# Output of a DFT surrogate for materials that may not exist

Fm-3m NaCl(110) on Pc Ag2ZnSiS4(010) / ML-r²SCAN+rVV10 with HSE06 band edges / ΔE_v (NaCl relative to Ag2ZnSiS4) -2.17 eV
GaSb0.1875P0.8125/AlP0.1875As0.8125 heterojunction on GaAs(110) / ML-HSE06 + SOC (remark: this method failed a lab check) / ΔE_c (AlAs0.8125P0.1875 relative to GaP0.8125Sb0.1875) -0.20 eV
Cmcm TiSi2(021) on Pm-3m RbCaF3(100) / ML-r²SCAN+rVV10 with HSE06 band edges (remark: this method failed a lab check) / Schottky barrier to the conduction band 3.29 eV
tetragonal CuNiPt2 (P4/mmm, no. 123) / ML-DFT (PBEsol) / room-temperature resistivity 4.9 μΩ-cm
trigonal HoTl3Ga3Se5 (P31m, no. 157) / ML-r²SCAN+rVV10 / bulk modulus 32.1 GPa
tetragonal Sc4Ir3Ti (I4/mmm, no. 139), (1 0 3) surface / ML-r2SCAN meta-GGA / work function Φ 3.33 eV
InAs/GaP0.4375As0.5625 heterojunction on AlSb(001) / ML-HSE06 + SOC (remark: this method failed a lab check) / ΔE_v (InAs relative to GaAs0.5625P0.4375) -0.27 eV
monoclinic Ba5Ta2O10 (C2, no. 5) / ML-r2SCAN meta-GGA (remark: without LO-TO splitting) / maximum zone-center phonon frequency (no LO-TO splitting) 790 cm⁻¹